ML-r²SCAN+U gives MnAlF5 (space group C2/c) (remark: without LO-TO splitting) a top zone-centre optical mode of 692 cm⁻¹.
ML-DFT-r2SCAN gives a Hf2Au contact on H-terminated diamond(110) an interfacial energy γ of 0.73 J m⁻².
ML-DFT-r2SCAN predicts that Ba6Ca10Mg5In3 (space group Cmmm) has a bulk resistivity at room temperature of 110 μΩ·cm.
ML-r²SCAN+rVV10 gives an aluminum(001)/Ti-terminated calcium titanate (010) (orthorhombic perovskite structure) stack (remark: this method failed a lab check) a work of separation (WoS) of 1.34 J m⁻².
an ML model of a dielectric-dependent hybrid+SOC predicts that PbSnO3/LaAl0.75Sc0.25O3 on Sr0.5Pb0.5Zr0.25Ti0.75O3(001) (remark: this method failed a lab check) has an Ec(LaAl0.75Sc0.25O3) - Ec(PbSnO3) of 2.32 eV.
ML-DD-RSH-CAM gives an interstitial lithium atom in monoclinic MgSb2O6 (space group C2/m) (remark: further charges may be stable) a transition level ε(+1/0) measured from the VBM of 5.52 eV.
ML-r²SCAN+rVV10 predicts that In4Te2S (space group R-3m) has a shear modulus of 17.2 GPa.
ML-DFT-r2SCAN predicts that monoclinic PaPu2S3O18 (space group P2_1) has a high-frequency relative permittivity of 3.41.